{"formula": "La6Si3Ni2Pd4", "sg": "Pmm2", "xc": "ML-r²SCAN", "rms Fermi velocity [×10⁵ m/s]": 2.77}
{"formula": "Au6Sn3Cu6Al", "sg": "Fmmm", "xc": "ML-r²SCAN", "reflectance (550 nm) [%]": 69.2}
{"formula": "CrGeO4H", "sg": "P2_1", "xc": "ML-r²SCAN", "magnetisation [T]": 0.003}
{"formula": "Co3MnSe4", "sg": "P-42m", "xc": "ML-r2SCAN+rVV10", "predicted band gap with spin-orbit coupling [eV]": 0.17}
{"formula": "Mn2TiCsS6", "sg": "Cm", "xc": "ML-r²SCAN", "lead of parallel spins over the best other order [meV per magnetic atom]": -3}
{"formula": "Au12Ru2AgFeBa4", "sg": "I4/mmm", "xc": "ML-r²SCAN", "interband ε2 (5 eV)": 5.52}
{"formula": "K4Er3P8RhO28", "sg": "P2_1/c", "xc": "ML-r2SCAN shifted to the HSE06 gap", "Abbe number": 60.3}
{"formula": "Ga2Ni2O5", "sg": "C2", "xc": "ML-r2SCAN+U", "distance to the next conduction band of its spin [eV]": 1.14}